Surrogate-model predictions

Formula, Functional, Remark, Work of separation [J/m²]
Fm-3m Fe3Si(110) on Cmm2 V2MoO8(010), ML-r2SCAN+rVV10, this method failed a lab check: work of separation, 2.51
cubic PrH2 (110) on top of W (110) (Im-3m), ML-r2SCAN+rVV10, -, 2.55
hexagonal Sr (10-11) on top of hexagonal Cr2AlC (0001), ML-r2SCAN+rVV10, -, 2.04
cubic NbRh3 (100) on top of cubic GdSb (100), ML-r2SCAN+rVV10, -, 3.21